Within ML-r2SCAN, Ti4SnPd2 (space group I4_1/acd, no. 142) is found to have a light transmittance τv of a 10 nm layer of 23.8 %.

Within ML-r2SCAN, SnGaAuPdBa (space group P4/nmm, no. 129) is found to have a light transmittance τv of a 10 nm layer of 35.2 %.

Zn6NbNi (space group Fmmm, no. 69) was studied in ML-r2SCAN, where its light transmittance τv of a 10 nm layer equals 20.9 %.

Fe2Zn3Mg33Ca3 (space group C2/m, no. 12) was studied in ML-r2SCAN, where its light transmittance τv of a 10 nm layer equals 21.3 %.

AlZnYGe2 (space group P3m1, no. 156) was studied in ML-r2SCAN, where its light transmittance τv of a 10 nm layer equals 24.3 %.

Within ML-r2SCAN, Mg2Ga2O3 (space group P-3m1) is found to have a light transmittance τv of a 10 nm layer of 50.9 %.

Within ML-r2SCAN, Ta2NiPdCu2Al2 (space group P-4m2) is found to have a light transmittance τv of a 10 nm layer of 29.3 %.

Within ML-r2SCAN+rVV10, PdCo3Se8 (space group C2/m, no. 12) is found to have a light transmittance τv of a 10 nm layer of 24.4 %.

Pt2MgB (space group R-3m) was studied in ML-r2SCAN, where its light transmittance τv of a 10 nm layer equals 29.5 %.

Within ML-r2SCAN, Hf3Ta8Ti8Al21 (space group R-3m) is found to have a light transmittance τv of a 10 nm layer of 21.7 %.

GaInPtCa (space group C2/m, no. 12) was studied in ML-r2SCAN, where its light transmittance τv of a 10 nm layer equals 29.3 %.

Within ML-r2SCAN, MgZr2Ga2 (space group P4/mbm) is found to have a light transmittance τv of a 10 nm layer of 24.0 %.

Within ML-r2SCAN, Y8Mn24CuGe16Au3 (space group Cmmm, no. 65) is found to have a light transmittance τv of a 10 nm layer of 26.8 %.

Se5Sb4As (space group I4/mmm, no. 139) was studied in ML-r2SCAN+rVV10, where its light transmittance τv of a 10 nm layer equals 12.4 %.

SrMg4Zn (space group P-62m) was studied in ML-r2SCAN, where its light transmittance τv of a 10 nm layer equals 27.2 %.

AuInCa (space group P3, no. 143) was studied in ML-r2SCAN, where its light transmittance τv of a 10 nm layer equals 23.4 %.